P3̄m1 Ge₂Sb₂Te₅(0001)/F4̄3m BN(110) heterojunction
functional: ML-r2SCAN+rVV10 with HSE06 band edges
conduction offset (film less substrate): -2.2 eV

ScTa₃N₆ (C2)
functional: ML-GW (G0W0 from r2SCAN)
predicted least direct gap: 2.1 eV

Sc3GaS6 (Cmc21)
functional: ML-r2SCAN+rVV10 shifted to the HSE06 gap
onset of direct absorption at 10 per μm: 3.3 eV

NbRe (P4/mbm)
functional: ML-r²SCAN
reflectance (550 nm): 59 %